formula; space group; functional; ΔH_f [eV per atom]
Ba4Te2Br3; P-3m1; ML-DFT-r2SCAN; -2.17